Estimates for ideal, clean interfaces

surrogate r2SCAN+rVV10 gives P6₃/mcm Ti₅Si₃(0001)/Fm3̄m Ni(111) a work of separation of 4.4 J m⁻².
surrogate r2SCAN+rVV10 gives I4̄2m V₃S(110)/Fm3̄m NaI(100) (remark: this method failed a lab check: work of separation) a work of separation of 0.5 J m⁻².
surrogate r2SCAN+rVV10 gives Pm3̄m TmAu(100)/P2₁/c LaVO₄(001) (remark: this method failed a lab check: work of separation) a work of separation of 2.1 J m⁻².
surrogate r2SCAN+rVV10 gives I-4 Zr3Te(100) on Pnma Cr3C2(001) a work of separation of 3.5 J m⁻².